Surrogate-model predictions for possibly hypothetical materials (not calculations).

Compound  Symmetry  Functional  Plasma frequency ω_p [eV]
MgNi₄Si₆  I4̄2m, #121  ML-r2SCAN meta-GGA  4.31